monolayer GeS on Nb2CS2 / ML-r2SCAN+rVV10 / unrelaxed W_sep 0.35 J/m²
single-layer WSi2N4 on a titanium nitride (100) electrode / ML-r2SCAN+rVV10 / unrelaxed W_sep 0.46 J/m²
single-layer tin monoxide on an indium(101) electrode / ML-r2SCAN+rVV10 / unrelaxed W_sep 0.37 J/m²
single-layer molybdenum diselenide on a PdBi2 electrode / ML-r2SCAN+rVV10 / unrelaxed W_sep 0.36 J/m²
monolayer SnO on MoSi2(110) / ML-r2SCAN+rVV10 / unrelaxed W_sep 1.30 J/m²
single-layer platinum disulfide on a cobalt disilicide (111) electrode / ML-r2SCAN+rVV10 / unrelaxed W_sep 0.58 J/m²
single-layer hafnium disulfide on a molybdenum(110) electrode / ML-r2SCAN+rVV10 / unrelaxed W_sep 2.07 J/m²
single-layer α-In2Se3 (octahedral indium down) on an aluminum(100) electrode / ML-r2SCAN+rVV10 / unrelaxed W_sep 4.03 J/m²
single-layer MoSSe (S side down) on a Ta2Se electrode / ML-r2SCAN+rVV10 / unrelaxed W_sep 0.37 J/m²
single-layer gallium(II) sulfide on a niobium(110) electrode / ML-r2SCAN+rVV10 / unrelaxed W_sep 4.65 J/m²
single-layer bismuth telluride on a cobalt disilicide (110) electrode / ML-r2SCAN+rVV10 / unrelaxed W_sep 1.11 J/m²
single-layer bismuth oxyiodide on a CuZn(110) electrode / ML-r2SCAN+rVV10 / unrelaxed W_sep 0.34 J/m²
single-layer molybdenum diselenide on a cadmium(0001) electrode / ML-r2SCAN+rVV10 / unrelaxed W_sep 0.47 J/m²
single-layer tin diselenide on a titanium carbide (100) electrode / ML-r2SCAN+rVV10 / unrelaxed W_sep 0.62 J/m²
single-layer tin disulfide on a silver(110) electrode / ML-r2SCAN+rVV10 / unrelaxed W_sep 0.93 J/m²
single-layer platinum ditelluride on a ruthenium(10-11) electrode / ML-r2SCAN+rVV10 / unrelaxed W_sep 2.10 J/m²
single-layer hafnium disulfide on a zinc(10-10) electrode / ML-r2SCAN+rVV10 / unrelaxed W_sep 0.43 J/m²
single-layer zirconium trisulfide on a zirconium ditelluride electrode / ML-r2SCAN+rVV10 / unrelaxed W_sep 0.27 J/m²
single-layer platinum ditelluride on a platinum(100) electrode / ML-r2SCAN+rVV10 / unrelaxed W_sep 2.09 J/m²
single-layer zirconium diselenide on an antimony(0001) electrode / ML-r2SCAN+rVV10 / unrelaxed W_sep 0.27 J/m²
single-layer bismuth oxybromide on a tin(101) electrode / ML-r2SCAN+rVV10 / unrelaxed W_sep 0.26 J/m²
monolayer MoSSe (Se side down) on PdTe2 / ML-r2SCAN+rVV10 / unrelaxed W_sep 0.30 J/m²
single-layer zirconium diselenide on a HfSiS electrode / ML-r2SCAN+rVV10 / unrelaxed W_sep 0.27 J/m²
single-layer MoSi2N4 on a Pt3Sn(111) electrode / ML-r2SCAN+rVV10 / unrelaxed W_sep 0.47 J/m²
single-layer molybdenum ditelluride on a graphite electrode / ML-r2SCAN+rVV10 / unrelaxed W_sep 0.33 J/m²
single-layer zirconium diselenide on a niobium(110) electrode / ML-r2SCAN+rVV10 / unrelaxed W_sep 2.16 J/m²
single-layer tungsten disulfide on an indium(101) electrode / ML-r2SCAN+rVV10 / unrelaxed W_sep 0.40 J/m²
single-layer bismuth selenide on a Ti3C2Cl2 electrode / ML-r2SCAN+rVV10 / unrelaxed W_sep 0.23 J/m²
monolayer GeS on Mg(10-10) / ML-r2SCAN+rVV10 / unrelaxed W_sep 0.78 J/m²
single-layer h-BN on an iridium(111) electrode / ML-r2SCAN+rVV10 / unrelaxed W_sep 0.44 J/m²
monolayer SnS2 on Al(111) / ML-r2SCAN+rVV10 / unrelaxed W_sep 6.66 J/m²
single-layer tin monosulfide on a nickel(111) electrode / ML-r2SCAN+rVV10 / unrelaxed W_sep 1.68 J/m²